Approximate values: calculated results with some random noise added.

We report the approximate DFT-HSE06 pairing energy for neutral defects (isolated defects minus complex) for B on Be's site next to Li on Be's site in wurtzite BeO (P63mc) as about 7.71 eV.
This section concerns a phosphorus–fluorine defect pair (P_N–Fᵢ) in gallium nitride (remark: F_i can rearrange into a lower defect), whose pairing energy for neutral defects (isolated defects minus complex) in approximate DFT-HSE06 is about 0.6 eV.
For reference, the approximate DFT-HSE06 pairing energy for neutral defects (isolated defects minus complex) for La on Sr's site next to La on Sr's site in tetragonal SrTiO3 (I4/mcm) (remark: sensitive to the host's soft mode; the perfect host can distort, which the reference lacks) is 0.0 eV.
Q: What is the approximate DFT-HSE06 pairing energy for neutral defects (isolated defects minus complex) for a nitrogen–vacancy defect pair (N_Te–Vac_Te) in zinc telluride (remark: N_Te–v_Te can rearrange into a lower defect; v_Te can rearrange into a lower defect)? A: 1.35 eV.
Approximate DFT-HSE06 puts the pairing energy for neutral defects (isolated defects minus complex) for a fluorine–vacancy defect pair (F_O–Vac_O) in disilicon dinitride oxide (Cmc2₁) (remark: the host may rearrange around F_O(0)) at 0.37 eV.
The approximate DFT-HSE06 functional places the pairing energy for neutral defects (isolated defects minus complex) for a gallium–magnesium defect pair (Ga_Si–Mg_Si) in α-quartz silica (P3₂21) (remark: the host may rearrange around Mg_Si(0)) at about 2.5 eV.
The pairing energy for neutral defects (isolated defects minus complex) for a lithium–hydrogen defect pair (Li_Zn–Hᵢ) in IGZO (P2/m, an ordered alloy), according to approximate DFT-HSE06, is 3.91 eV.
Result for Ge on Al's site next to interstitial O in α-Al2O3 (R-3c), approximate DFT-HSE06 level, pairing energy for neutral defects (isolated defects minus complex): about 1.41 eV.
For a carbon–vacancy defect pair (C_S–Vac_W) in 2H-tungsten disulfide, we find the approximate DFT-HSE06 pairing energy for neutral defects (isolated defects minus complex) to be 1.79 eV.
